Surrogate-model predictions

| Crystal | Method | Remark | Work of separation [J/m²] |
|---|---|---|---|
| tetragonal Ba2ZnN2(001) on loellingite FeAs2(101) | surrogate r2SCAN+rVV10 | - | 1 |
| antifluorite K2Te(111) on cubic ZnAl2O4(111) | surrogate r2SCAN+rVV10 | - | 1.7 |
| Im-3m Nb(111) on R-3m Bi4Se3(0001) | surrogate r2SCAN+rVV10 | - | 2.9 |
| rock-salt ErAs(100) on monoclinic NdS2(010) | surrogate r2SCAN+rVV10 | this method failed a lab check: work of separation | 0.9 |
| tetragonal TiAlN2(001) [rock salt (100)] on antifluorite K2Te(111) | surrogate r2SCAN+rVV10 | this method failed a lab check: work of separation | 0.4 |
| P21/m PbTi3O7(100) on I41/amd TiO2(101) | surrogate r2SCAN+rVV10 | - | 0.9 |
| rutile RuO2(110) on half-Heusler ThNiSn(110) | surrogate r2SCAN+rVV10 | this method failed a lab check: work of separation | 3.5 |
| Pm-3m TlBr(110) on Fdd2 Sr3As4(010) | surrogate r2SCAN+rVV10 | - | 0.8 |
| cubic PbTe(100) on sillenite Bi12GeO20(100) | surrogate r2SCAN+rVV10 | - | 0.5 |
| tetragonal Ti5Se4(100) on orthorhombic Pd2B(110) | surrogate r2SCAN+rVV10 | - | 1.1 |
| rock salt-structured NaF(001)/Pt(001) interface | surrogate r2SCAN+rVV10 | this method failed a lab check: a work of adhesion's change between two substrates | 0.5 |
| orthorhombic ScGe(001) on trigonal Ti2O(0001) | surrogate r2SCAN+rVV10 | - | 3.2 |
| orthorhombic HfSi(210) on kagome CoSn(10-10) | surrogate r2SCAN+rVV10 | - | 2.8 |
| Fm-3m Co2FeSi(100) on F-43m AlAs(110) | surrogate r2SCAN+rVV10 | this method failed a lab check: work of separation | 2.2 |
| cubic ZrRh3(110) on rhombohedral KHoS2(10-14) | surrogate r2SCAN+rVV10 | this method failed a lab check: work of separation | 1.9 |
| hexagonal PdTe(10-10) on bcc V(100) | surrogate r2SCAN+rVV10 | - | 3.3 |
| CrB-type TaB(010) on cubic Fe3O4(110) | surrogate r2SCAN+rVV10 | - | 3.8 |
| trigonal La2O2Se(0001) on trigonal Ge2Sb2Te5(0001) | surrogate r2SCAN+rVV10 | - | 0.5 |
| L12 CuAu3(100) on β-Mo2N(101) | surrogate r2SCAN+rVV10 | - | 4 |
| cubic RhSi(110) on cubic Li3Sb(110) | surrogate r2SCAN+rVV10 | this method failed a lab check: work of separation | 1.6 |
| cubic YZn(111) on rhombohedral RbLaS2(0001) | surrogate r2SCAN+rVV10 | this method failed a lab check: work of separation | 0.3 |
| Pm-3m HoTl(111) on Fm-3m CaF2(111) | surrogate r2SCAN+rVV10 | this method failed a lab check: work of separation | 0.7 |
| tetragonal Hf2Si(001) on fluorite-type PtIn2(110) | surrogate r2SCAN+rVV10 | - | 3.1 |
| P63/mmc Mg(0001) on P21/m Pt6Si5(001) | surrogate r2SCAN+rVV10 | - | 2.6 |